## LiO2Y (Pnma, no. 62)
ML-r2SCAN and HSE06 results
Δn: 0.062

## As2F12Sr (P-1, no. 2)
ML-r2SCAN+rVV10 and r2SCAN results
frequency of the strongest IR mode: 649 cm-1

## H2O3Sr4 (C2/m, no. 12), for T = 300 K
ML-DFT (r2SCAN) results
median velocity of the phonons responsible for heat conduction: 2.57 km s⁻¹

## GaNaO2 (P4_12_12, no. 92)
ML-DFT (r2SCAN) results
ionic part of the relative permittivity: 3.79

## CrF24Rb3W4 (R-3, no. 148)
ML-r2SCAN+U+rVV10 shifted to the HSE06 gap results
long-wavelength Δn: 0.0255

## BiNbO6Sr2 (P2_1/c, no. 14)
ML-DFT (r2SCAN) results
optical refractive index: 2.30

## CoPdSi2Sr (I-4m2, no. 119)
ML-DFT (r2SCAN) results
electronic density of states at the Fermi level N(EF): 0.407 per eV per atom

## La2NiRh3Si4 (P-4m2, no. 115)
ML-DFT (r2SCAN) results
interband imaginary permittivity ε″ at 5 eV: 8.03

## GaPSc (Pnma, no. 62)
ML-DFT (r2SCAN) results
interband imaginary permittivity ε″ at 5 eV: 10.8

## Cu7Mo (Fm-3m, no. 225)
ML-DFT (r2SCAN) results
average sound velocity: 2.75 km s⁻¹

## Rb8Ca3CdBr16 (Pnma)
ML-r2SCAN+rVV10 results
electron density-of-states effective mass: 0.47 mₑ

## CrCsO2 (P222_1, no. 17)
ML-hybrid DFT (HSE06) results
predicted direct gap Eg^dir: 3.38 eV